* a-Hf22.6P7.8Li3.4O66.3: ML-r2SCAN with HSE06's shift (remark: a learned potential made the glass; this method failed a lab check) estimated Tauc band gap 5.83 eV
* a-Sr23.6Mg12.7Zr9.1O54.5: ML-r2SCAN with HSE06's shift (remark: a learned potential made the glass; this method failed a lab check) estimated Tauc band gap 4.70 eV